# Properties predicted by machine learning for materials that may not exist (not simulated directly)

B3AsO6 (R3m), at 300 K by ML-r²SCAN -> isotope-pure lattice thermal conductivity (LTC) 4.0 W m⁻¹ K⁻¹